Machine-learning estimates, not calculations

Compound & Space group & Case & Theory & Remark & Result \\
\hline
germanium & - & $\mathrm{O_{Ge}}$–$\mathrm{La_{Ge}}$ complex & surrogate HSE06 & shallow levels aren't counted & ε(0/-) − E$_{v}$ 0.44 eV \\
gallium arsenide & - & $\mathrm{W_{Ga}}$–$\mathrm{As_{Ga}}$ complex & ML-predicted HSE06 & shallow levels aren't counted & ε(0/-) − E$_{v}$ 1.28 eV \\
diamond cubic Si & Fd-3m & Ag on Si's site next to interstitial Si & estimated HSE06 & shallow levels aren't counted & ε(0/-) − E$_{v}$ 1.04 eV \\
4H-silicon carbide & P6$_{3}$mc & $\mathrm{S_{Si}}$–$\mathrm{Hf_{C}}$ complex & ML-estimated HSE06 & shallow levels aren't counted & ε(4+/3+) − E$_{v}$ 0.09 eV \\
α-alumina & - & $\mathrm{O_{i}}$–$\mathrm{Cu_{Al}}$ complex & ML-estimated HSE06 & shallow levels aren't counted & ε(-/2-) − E$_{v}$ 3.93 eV \\
monoclinic HZO & Pc & $\mathrm{W_{Hf}}$–$\mathrm{Li_{Zr}}$ complex, long-range-ordered alloy & ML-predicted HSE06 & shallow levels aren't counted & ε(2-/3-) − E$_{v}$ 4.07 eV \\
magnesium oxide & - & $\mathrm{Cu_{i}}$–$\mathrm{C_{O}}$ complex & estimated HSE06 & shallow levels aren't counted & ε(4+/3+) − E$_{v}$ 1.28 eV \\
aluminum nitride & - & $\mathrm{Zr_{Al}}$–$\mathrm{As_{N}}$ complex & estimated HSE06 & shallow levels aren't counted & ε(0/-) − E$_{v}$ 4.97 eV \\
alpha-quartz SiO2 & P3221 & Be on Si's site next to Si on O's site & ML-HSE06 & shallow levels aren't counted & ε(+/0) − E$_{v}$ 3.38 eV \\
baddeleyite (zirconia) & - & $\mathrm{Li_{i}}$–$\mathrm{P_{Zr}}$ complex & ML-estimated HSE06 & shallow levels aren't counted & ε(0/2-) − E$_{v}$ 4.52 eV \\
h-boron nitride & P6$_{3}$/mmc & $\mathrm{Si_{B}}$–$\mathrm{Ba_{B}}$ complex & ML-predicted HSE06 & shallow levels aren't counted & ε(+/0) − E$_{v}$ 1.7 eV \\
zinc-blende CdTe & F-43m & interstitial O next to interstitial O & estimated HSE06 & shallow levels aren't counted & ε(+/0) − E$_{v}$ 0.04 eV \\
monoclinic gallium oxide & - & $\mathrm{Ni_{i}}$–$\mathrm{Be_{Ga}}$ complex & estimated HSE06 & shallow levels aren't counted & ε(+/0) − E$_{v}$ 3.16 eV \\
zinc-blende InP & F-43m & Zn on In's site next to interstitial F & ML-predicted HSE06 & shallow levels aren't counted & ε(0/2-) − E$_{v}$ 0.83 eV \\
tetragonal rutile tin dioxide & - & $\mathrm{C_{i}}$–$\mathrm{Cl_{O}}$ complex & estimated HSE06 & shallow levels aren't counted & ε(3+/+) − E$_{v}$ 2.08 eV \\
gallium nitride & - & $\mathrm{K_{i}}$–$\mathrm{Li_{Ga}}$ complex & estimated HSE06 & shallow levels aren't counted & ε(+/0) − E$_{v}$ 0.17 eV \\
ferroelectric orthorhombic hafnium oxide & - & $\mathrm{Te_{O}}$–$\mathrm{Se_{O}}$ complex & ML-predicted HSE06 & shallow levels aren't counted & ε(2+/0) − E$_{v}$ 2.24 eV \\
cubic diamond (carbon) & - & $\mathrm{Li_{i}}$–$\mathrm{S_{C}}$ complex & surrogate HSE06 & shallow levels aren't counted & ε(+/0) − E$_{v}$ 3.59 eV \\
cubic calcium fluoride & Fm-3m & $\mathrm{F_{i}}$–$\mathrm{Al_{Ca}}$ complex & ML-HSE06 & shallow levels aren't counted & ε(0/2-) − E$_{v}$ 9.04 eV \\
beta-silicon nitride & P6$_{3}$/m & $\mathrm{Be_{i}}$–$\mathrm{Al_{Si}}$ complex & estimated HSE06 & shallow levels aren't counted & ε(+/-) − E$_{v}$ 4.09 eV \\
tetragonal strontium titanate & - & $\mathrm{H_{i}}$–$\mathrm{Ge_{Sr}}$ complex & surrogate HSE06 & shallow levels aren't counted & ε(+/-) − E$_{v}$ 3.21 eV \\
argutite (germanium dioxide) & - & $\mathrm{C_{O}}$–$\mathrm{C_{O}}$ complex & ML-HSE06 & shallow levels aren't counted & ε(6+/5+) − E$_{v}$ 0.36 eV \\
ZrSiO4 & I41/amd & Se on O's site next to a vacancy of Si & estimated HSE06 & shallow levels aren't counted & ε(2+/+) − E$_{v}$ 1.9 eV \\
zircon-type hafnium silicate & - & $\mathrm{Sr_{Hf}}$–$\mathrm{Al_{Si}}$ complex & estimated HSE06 & shallow levels aren't counted & ε(0/-) − E$_{v}$ 0.8 eV \\